However they are worded, all statements below give machine-learned estimates of the named method's results, not calculations or measurements. Some random noise has been added.

Turning to an interface between a-Zr₀.₆Tm₀.₄O₁.₅₄N₀.₁₇ and Si(100) containing Ga occupying one Si site (remark: an idealized interface; a learned potential made the glass), the estimated DFT (r2SCAN) segregation energy (dopant energy at the best interface site minus that inside the semiconductor) amounts to -0.9 eV.
Entry for interstitial Cr at the interface of Mg on Si(111) (remark: an idealized interface): estimated DFT (r2SCAN) interface segregation energy = -0.9 eV.
For a defect pair of the Ni interstitial and the S interstitial in C-type Y2O3, the binding energy (positive = bound) for neutral pair from neutral constituents at the estimated hybrid DFT (HSE06) level of theory is about 3.8 eV.
Estimated segregation energy (energy change on moving the dopant from inside the semiconductor to its most stable interface site) for the Mg_Si substitutional defect sitting between the Pt₂Ge film and the Si(100) surface (remark: an idealized interface) (estimated DFT (r2SCAN)): about -3.9 eV.
Turning to the Pt(001)/scheelite-type SrMoO₄(112) boundary decorated with 4.6e14 atoms/cm² of Al (remark: not checked against measurements), the estimated DFT (r2SCAN) relaxed work of separation (cost per unit area of detaching the film, with the impurity on the more favourable face) amounts to 0.87 J m⁻².
Next is Cl at an interstitial site in the interfacial region of Bi/Ge(100) (remark: an idealized interface), where estimated DFT (r2SCAN) puts the segregation energy per dopant atom at -3.0 eV.
Estimated hybrid DFT (HSE06) | Co on Si's site next to interstitial Mo in ZrSiO4 (I41/amd) | pair binding energy (isolated defects minus complex) for neutral pair from neutral constituents | about 6.5 eV
At the estimated DFT (r2SCAN) level, the best-site segregation energy (interface minus semiconductor interior) for substitutional B on the Si site at an interface site in the Hf₅Ge₃/SiGe(100) stack (remark: an idealized interface) is -1.1 eV.
For Bi(0001) deposited over an amount of Cr equivalent to 1.38 ML on FeB-type TiSi(210) (remark: not checked against measurements), the relaxed work of separation (impurity left on the energetically preferred surface) at the estimated DFT (r2SCAN) level of theory is about 2.1 J m⁻².
In the case of the defect in Ge made by adding the Ru interstitial to the Bi3V complex (remark: all defects neutral), the stepwise interstitial binding energy from estimated hybrid DFT (HSE06) is 1.5 eV.
The short answer is that the estimated hybrid DFT (HSE06) complex binding energy (neutral defects, isolated defects minus complex) for a complex of a F substitutional on S and a vacant Zn site in cubic ZnS is 3.8 eV.
Turning to the C<sub>O</sub>–N<sub>O</sub> center in monoclinic HfO<sub>2</sub> (P2<sub>1</sub>/c), the estimated hybrid DFT (HSE06) binding energy (neutral defects, > 0 is attractive) amounts to 2.30 eV.
